# Estimates from a network trained on simulations for possibly hypothetical materials

Compound  Theory  Remark  Effective work function [eV]
film of Sc3V on HfSiO4  ML-r2SCAN  a learned potential made the glass; this method failed a lab check  3.7
film of crystalline Sb on HfSiO4  ML-r2SCAN  a learned potential made the glass; this method failed a lab check  4.6
crystalline Hf3Sn on amorphous HfO2  ML-r2SCAN  a learned potential made the glass; this method failed a lab check  3.5
film of largely disordered WTi on ZrO2  ML-r2SCAN  a learned potential made the glass; this method failed a lab check  3.7
film of HfTa on ZrO2, with 4.5 O/nm² at the interface  ML-r2SCAN  a learned potential made the glass; this method failed a lab check  3.7
largely disordered Tl on amorphous HfO2  ML-r2SCAN  a learned potential made the glass; this method failed a lab check  3.9
Ru3Pt on amorphous HfO2 with 7 O/nm² between them  ML-r2SCAN  a learned potential made the glass; this method failed a lab check  5.8
PtLa on amorphous Al2O3  ML-r2SCAN  a learned potential made the glass; this method failed a lab check  3.4
largely disordered Ta3Tc on amorphous Al2O3 with 4.5 O/nm² between them  ML-r2SCAN  a learned potential made the glass; this method failed a lab check  4.1
film of Ir3La on Al2O3  ML-r2SCAN  a learned potential made the glass; this method failed a lab check  3.7
film of crystalline Mo3Ti on HfO2, with 4.5 O/nm² at the interface  ML-r2SCAN  a learned potential made the glass; this method failed a lab check  4.1
film of Ba3Au on Al2O3, with 7 O/nm² at the interface  ML-r2SCAN  a learned potential made the glass; this method failed a lab check  3.4
film of PtSi3 on ZrO2  ML-r2SCAN  a learned potential made the glass; this method failed a lab check  3.9
NiZn on amorphous Al2O3 with 4.5 O/nm² between them  ML-r2SCAN  a learned potential made the glass; this method failed a lab check  5.0
film of ScZn3 on ZrO2  ML-r2SCAN  a learned potential made the glass; this method failed a lab check  3.7
CoPd on amorphous HfO2 with 4.5 O/nm² between them  ML-r2SCAN  a learned potential made the glass; this method failed a lab check  5.4
film of Zr3In on HfO2  ML-r2SCAN  a learned potential made the glass; this method failed a lab check  3.5
Zr3Fe on amorphous HfO2 with 7 O/nm² between them  ML-r2SCAN  a learned potential made the glass; this method failed a lab check  3.5
film of largely disordered Ni3Os on HfO2  ML-r2SCAN  a learned potential made the glass; this method failed a lab check  4.5
film of Au3Zr on ZrO2  ML-r2SCAN  a learned potential made the glass; this method failed a lab check  4.0
film of Mo3Sb on Al2O3  ML-r2SCAN  a learned potential made the glass; this method failed a lab check  4.3
crystalline ScW on amorphous ZrO2  ML-r2SCAN  a learned potential made the glass; this method failed a lab check  3.6
film of Cd3Hf on SiO2  ML-r2SCAN  a learned potential made the glass; this method failed a lab check  3.7
film of crystalline WZrN2 on HfO2, with 7 O/nm² at the interface  ML-r2SCAN  a learned potential made the glass; this method failed a lab check  4.6